According to ML-r²SCAN and r²SCAN+rVV10, Li2Y4CuAgSe8 [R-3] has an electronic dielectric constant of 7.01.
At the ML-DFT-r2SCAN level, B3Pd2Cu3 [R3m] shows a modulus of rigidity (G) of 57 GPa.